Estimates, from a fitted model

For each compound: ML-estimated bulk modulus B [GPa]; ML-estimated Young's modulus [GPa]; ML-estimated Debye temperature Θ_D [kelvin]; ML-estimated formation enthalpy [eV atom⁻¹]; ML-estimated melting point [K]
Ca₂As₀.₃P₀.₇I | 35.3, 57, 261, -1.61, 1668
HoBe₉Sb₇ | 71, 100, 330, -0.15, 1395
Y₂Bi₃OF₁₃ | 76, 80, 294, -3.13, 1135
CaAs2 | 45.9, 70, 288, -0.77, 1290
Hf₂GaN | 194, 260, 387, -1.20, 2384
SnMo₅.₄Nb₀.₆S₈ | 82, 90, 284, -0.76, 1500
NaYb(CO3)2 | 70, 90, 416, -2.34, 1278
Li₅GeF₉ | 53, 74, 490, -3.09, 841
YCo₂B₂C | 192, 210, 533, -0.49, 1937
LuVS₄ | 54, 56, 249, -1.37, 1440
Sc₀.₈₆Y₀.₁₄Al₃ | 87, 160, 565, -0.47, 1615
InN2 | 165, 210, 455, 0.32, 1285
RbCoSb | 21.4, 28, 153, -0.23, 981
CaHf₀.₄Zr₀.₆O₃ | 154, 230, 550, -3.69, 2739
LaNi₁₃ | 161, 190, 399, -0.12, 1608
HfSn2I4Cl4 | 15.3, 21, 129, -1.12, 629
Cs₃MgIn₅Te₁₀ | 15.7, 24, 130, -0.76, 1006
Rb₁.₈K₀.₂Cd₂O₃ | 51, 52, 232, -1.34, 1164
GePb₁₅O₁₇ | 33.6, 48, 179, -1.21, 1007
Cs₀.₃₃₂Rb₀.₄₉₈Fe₁.₇₂Se₂ | 22.3, 31, 170, -0.74, 1172
H₁₂Zn₇Cl₂ | 25.1, 39, 288, -0.22, 524
ReAs | 182, 240, 312, -0.10, 1793
B₀.₇C₀.₃ | 229, 430, 1402, -0.13, 2615
Ba₉Sb₄O₁₅ | 52, 65, 246, -2.56, 1607
HfInPt₂ (Fm3̄m, no. 225) | 182, 110, 190, -0.91, 2049
LaPd₄S₁₂ | 43.4, 57, 258, -0.57, 1049
Li8MoO7 | 79, 140, 646, -2.18, 1262
Cd₂TbNbO₆ | 146, 160, 392, -2.56, 1879
LuTl | 63, 53, 143, -0.42, 1497
Y₄Hf₅SiO₁₈ | 189, 240, 501, -3.82, 2372
BaGa₂Ge₂S₈ | 34.5, 50, 267, -1.02, 1221
CaSn(SiO₃)₃ | 134, 160, 590, -2.97, 1850